These calculated values have been blurred a little, so none is exact

With approximate HSE06, we obtain for a Cl atom occupying a S site paired with a N atom occupying a S site in bulk 2H-WS2 a defect-pair binding energy for Cl_S(+1) + N_S(-1) → Cl_S–N_S(0) of 1.04 eV.